Values estimated by a neural network for real and hypothetical materials.

formula  space group  system  method  remark  predicted energy gap at the surface [eV]
Fe₃Ba₂O₃Se₂ (010)  Pbam  -  ML-r²SCAN  -  0.68
Zr₇Li₁₄Sr₁₄Ge₂S₃₈ (001)  C2/c  -  ML-r²SCAN  -  1.00
copper cadmium tin sulfide (101)  I-42m  -  ML-r²SCAN  -  0.26
LaPS (100)  Pnma  -  ML-r²SCAN  -  0.34
GaInAl₆N₈ (102)  P2₁  -  ML-r2SCAN+rVV10  -  2.48
LuLiO₂ (101)  P4₁2₁2  -  ML-r²SCAN  -  3.50
AgScO2  P-3m1  (01-11) surface  ML-r²SCAN  -  2.22
IrAl₃O₆ (102)  P2₁/c  -  ML-r²SCAN  -  0.72
CaSrSbF (100)  P4/nmm  -  ML-r²SCAN  -  1.09
potassium hexabromotellurate (111)  Fm-3m  -  ML-r2SCAN+rVV10  -  1.98
V₂RaCaBa₂F₁₄ (100)  C2/c  -  ML-r2SCAN+U  -  1.74
La3BiO3  C2/m  (100) surface  ML-r²SCAN  -  0.36
FeGeS2  Pmn21  (010) surface  ML-r2SCAN+rVV10  -  0.40
Sn₂Be₂As₃Sb (001)  C2  -  ML-r²SCAN  -  0.38
MnNiLu₂O₆ (111)  P2₁/c  -  ML-r2SCAN+U  -  1.04
Bi2Ni2S5  P42/m  (101) surface  ML-r2SCAN+rVV10  -  0.34
gadolinium pyrogermanate (001)  P-1  -  ML-r²SCAN  -  3.91
Ge₂SSe (021)  Pmma  -  ML-r2SCAN+rVV10  -  0.48
potassium tetrafluorocuprate(II)  P2₁/c  (10-2) slab  ML-r²SCAN  -  1.72
Ba3SnO5  C2  (001) surface  ML-r²SCAN  -  2.35
Ga₄Al₂Si₃S₃ (001)  I-42d  -  ML-r²SCAN  -  1.06
thallium phosphide (10-10)  P6₃mc  -  ML-r2SCAN+rVV10  -  0.21
Ca₂P₂Se₆ (001)  C2/m  -  ML-r2SCAN+rVV10  -  2.36
VSrTe₃BrO₉ (010)  Cm  -  ML-r²SCAN  -  2.42
Bi₂BaO₆ (10-11)  P-31m  -  ML-r²SCAN  -  1.37
Fe3O7  C2/c  (100) surface  ML-r2SCAN+U  -  0.59
Rb3PS4  P-421c  (101) surface  ML-r²SCAN  -  2.79
Ca4In2Te2S5  P4/mbm  (100) surface  ML-r2SCAN+rVV10  -  2.03
Bi2S3  Pnma  (201) surface  ML-r2SCAN+rVV10  -  1.46
BaSnSiS4  P21/m  (011) surface  ML-r²SCAN  -  2.38
CuTi₃Ta₄Ho₃O₂₁ (010)  P2₁/c  -  ML-r²SCAN  4f levels left out  0.98
CsVP₂O₈ (001)  C2/m  -  ML-r²SCAN  -  1.61